Q: What does ML-DFT-r2SCAN give for Al<sub>4</sub>Mg<sub>2</sub>Hf in No. 139?
A: The interband ε<sub>2</sub> averaged over 800–2500 nm is 37.5.

Task: estimate the ML-DFT-r2SCAN result for Fe<sub>3</sub>Zn<sub>3</sub>SrSi<sub>3</sub> in No. 107.
Answer: interband ε<sub>2</sub> averaged over 800–2500 nm 32.8

Task: estimate the ML-DFT-r2SCAN result for RuPt2Al3 in P4/mmm.
Answer: interband ε<sub>2</sub> averaged over 800–2500 nm 26.2

Task: estimate the ML-DFT-r2SCAN result for Pd<sub>6</sub>CuAs<sub>2</sub> in No. 123.
Answer: interband ε<sub>2</sub> averaged over 800–2500 nm 42.0

Q: What does ML-DFT-r2SCAN give for InGa<sub>4</sub>Mg<sub>3</sub> in No. 123?
A: The interband ε<sub>2</sub> averaged over 800–2500 nm is 72.8.

Q: What does ML-DFT-r2SCAN give for Ni<sub>3</sub>Be<sub>2</sub>Sr in No. 194?
A: The interband ε<sub>2</sub> averaged over 800–2500 nm is 32.0.

Q: What does ML-DFT-r2SCAN give for Ca2ZrRhPt2Zn3 in Amm2?
A: The interband ε<sub>2</sub> averaged over 800–2500 nm is 42.4.

Task: estimate the ML-DFT-r2SCAN result for Nb8SrSi2Sb4 in P-4m2.
Answer: interband ε<sub>2</sub> averaged over 800–2500 nm 36.1

Q: What does ML-DFT-r2SCAN give for BiZr<sub>4</sub>Mg in No. 65?
A: The interband ε<sub>2</sub> averaged over 800–2500 nm is 34.6.

Q: What does ML-DFT-r2SCAN give for LaY4Rh5 in P4/mmm?
A: The interband ε<sub>2</sub> averaged over 800–2500 nm is 35.9.

Q: What does ML-DFT-r2SCAN give for WCr<sub>5</sub>V<sub>7</sub>NbMn<sub>6</sub> in No. 25?
A: The interband ε<sub>2</sub> averaged over 800–2500 nm is 36.3.

Task: estimate the ML-DFT-r2SCAN result for Hf2Zn3Pd in P4mm.
Answer: interband ε<sub>2</sub> averaged over 800–2500 nm 37.0

Q: What does ML-DFT-r2SCAN give for AlRh<sub>6</sub>Mn in No. 123?
A: The interband ε<sub>2</sub> averaged over 800–2500 nm is 78.9.

Q: What does ML-DFT-r2SCAN give for Ca4Pt4Si in P42/n?
A: The interband ε<sub>2</sub> averaged over 800–2500 nm is 33.1.

Task: estimate the ML-DFT-r2SCAN result for Ir<sub>5</sub>V<sub>4</sub>Ti in No. 51.
Answer: interband ε<sub>2</sub> averaged over 800–2500 nm 42.3

Q: What does ML-DFT-r2SCAN give for GaRhMg<sub>4</sub> in No. 140?
A: The interband ε<sub>2</sub> averaged over 800–2500 nm is 39.8.

Task: estimate the ML-DFT-r2SCAN result for Yb<sub>3</sub>BaO<sub>4</sub> in No. 166.
Answer: interband ε<sub>2</sub> averaged over 800–2500 nm 14.5

Q: What does ML-DFT-r2SCAN give for InNbTiC in No. 164?
A: The interband ε<sub>2</sub> averaged over 800–2500 nm is 33.3.

Q: What does ML-DFT-r2SCAN give for Ga<sub>9</sub>ScLa<sub>2</sub> in No. 1?
A: The interband ε<sub>2</sub> averaged over 800–2500 nm is 55.4.

Task: estimate the ML-DFT-r2SCAN result for HgCuZr<sub>2</sub>Hf<sub>2</sub> in No. 123.
Answer: interband ε<sub>2</sub> averaged over 800–2500 nm 37.7

Task: estimate the ML-DFT-r2SCAN result for CaSe<sub>3</sub>Ni<sub>8</sub> in No. 139.
Answer: interband ε<sub>2</sub> averaged over 800–2500 nm 35.2

Q: What does ML-DFT-r2SCAN give for Zn<sub>5</sub>PtZr<sub>6</sub> in No. 194?
A: The interband ε<sub>2</sub> averaged over 800–2500 nm is 42.9.

Q: What does ML-DFT-r2SCAN give for Cu<sub>5</sub>Co<sub>3</sub> in No. 123?
A: The interband ε<sub>2</sub> averaged over 800–2500 nm is 34.3.

Q: What does ML-DFT-r2SCAN give for Al<sub>2</sub>PdPt in No. 123?
A: The interband ε<sub>2</sub> averaged over 800–2500 nm is 8.9.